Predictions of a model fitted to DFT for materials that may not exist (not calculations).

ML-r2SCAN run on Ca2Si4Al5 (Fmmm) finished: transverse sound velocity = 3.66 km s⁻¹
ML-r2SCAN run on Co4IrGa5 (P4/mmm) finished: transverse sound velocity = 2.94 km s⁻¹
ML-r2SCAN+rVV10 run on La4GeNbSe2 (P2/m) finished: transverse sound velocity = 2.27 km s⁻¹
ML-r2SCAN+rVV10 run on Ba2YScTe5 (Cmc21) finished: transverse sound velocity = 1.88 km s⁻¹
ML-r2SCAN run on Zr4Au3 (I4/mmm) finished: transverse sound velocity = 2.17 km s⁻¹
ML-r2SCAN+U run on Mg19Cr3Cu14As3O40 (Pmmn) finished: transverse sound velocity = 4.21 km s⁻¹
ML-r2SCAN run on Ra3SrSb2O9 (R-3) finished: transverse sound velocity = 2.35 km s⁻¹
ML-r2SCAN run on Tb2O3 (terbium(III) oxide) (C2/m) finished: transverse sound velocity = 2.83 km s⁻¹
ML-r2SCAN run on Co8Ni2Ge11 (P-4c2) finished: transverse sound velocity = 3.16 km s⁻¹
ML-r2SCAN run on TiCoNi2 (P4/mmm) finished: transverse sound velocity = 3.74 km s⁻¹
ML-r2SCAN run on LaZrRh2Ge2Cu (Cm) finished: transverse sound velocity = 2.51 km s⁻¹
ML-r2SCAN run on HfNbFeB6 (P6/mmm) finished: transverse sound velocity = 5.02 km s⁻¹